All results below come from a machine-learned surrogate that estimates what the named method would give; none is a calculation or measurement. Some random noise has been added.

What does surrogate r2SCAN+rVV10 give for the relaxed adhesion energy (work per area to split the interface, minimized over which surface keeps the impurity) of RuAl(110) in contact with rhenium diboride-type ReB2(11-20) across an interface containing C at an areal density of 13.4 nm^-2 (remark: this method has passed no lab check, and failed one on pairs that react)? about 3.7 J/m2.
This section concerns a film of Au(001) on rutile-type ZnF2(110) with B at an areal density of 10.7 nm^-2 at the interface (remark: not checked against measurements), whose work of separation in surrogate r2SCAN is about 0.5 J/m2.
We report the surrogate r2SCAN+rVV10 separation energy per unit area (after relaxation, impurity kept on the side that minimizes the energy) for Au(001)/HfO2(-111) (baddeleyite structure) with 5.7e14 O atoms per square centimetre between film and substrate (remark: this method failed a lab check: a work of adhesion's change between two substrates) as 1.3 J/m2.
[surrogate r2SCAN+rVV10] The relaxed film-substrate work of separation for a layer of Sb(0001) on a substrate of TaN-ended TaN(11-21) (ε-TaN structure) with Mn at a coverage of 1.22 ML sandwiched between them (remark: this method has passed no lab check, and failed one on pairs that react) is 3.00 J/m².
Surrogate r2SCAN+rVV10 puts the impurity-modified work of separation for Cr(110) on LaScO3(100) (orthorhombic perovskite structure) with C at 8.7 atoms per nm² trapped beneath the film (remark: this method failed a lab check: a work of adhesion's change between two substrates) at 1.1 J/m2.
System: Rh(001) bonded to zircon-type ZrSiO4(101) with 1.1e15 atoms/cm² of Si in between (remark: not checked against measurements); functional: surrogate r2SCAN; interfacial work of separation: 0.9 J/m².
[surrogate r2SCAN+rVV10] The film-substrate work of separation (including relaxation, with the impurity remaining on the surface where it is more stable) for In(101) on Ta-ended aluminium diboride-type TaB2(0001) with 6.7 atoms of B per square nanometre where the two meet (remark: this method has passed no lab check, and failed one on pairs that react) is 3.3 J/m2.
Surrogate r2SCAN+rVV10 predicts the work of separation for RuAl(110) in contact with Hf-ended SrHfO3(101) (orthorhombic perovskite structure) across an interface containing B at a coverage of 0.45 ML (remark: this method failed a lab check: a work of adhesion's change between two substrates) to be 2.16 J/m².
